Estimated by a model fitted to DFT

| Compound | Space group | System | Method | Remark | Result |
|---|---|---|---|---|---|
| hafnon (hafnium(IV) silicate) | - | complex of La replacing Hf and the Si vacancy | ML-estimated HSE06 | - | association energy for La<sub>Hf</sub>′ + V<sub>Si</sub>′ → (La<sub>Hf</sub>-V<sub>Si</sub>)′′ (isolated defects minus complex) 0.49 eV |
| beta-gallium sesquioxide | C2/m, monoclinic | complex of Be replacing Ga and Cu replacing Ga | ML-predicted HSE06 | shallow levels aren't counted | (1−/2−) double acceptor level below the conduction band 2.05 eV |